Estimates for ideal, clean interfaces

compound	theory	remark	result
film of ZrTe(10-10) on Cu2ZnSnS4(001)	ML-estimated r2SCAN+rVV10	this method failed a lab check: work of separation	work of separation (WoS) 0.6 J/m²
TiAl(101)/NiSi2(110) (fluorite structure) stack	ML-estimated r2SCAN+rVV10	this method has passed no lab check, and failed one on pairs that react	interfacial cleavage energy 3.1 J/m²
film of ZrTe(10-11) on La2SiO5(100)	ML-estimated r2SCAN+rVV10	this method failed a lab check: work of separation	work of separation (WoS) 1.2 J/m²
P63/mmc Ru(0001) on Cmc21 MoP2(111)	ML-estimated r2SCAN+rVV10	-	work of separation (WoS) 3.9 J/m²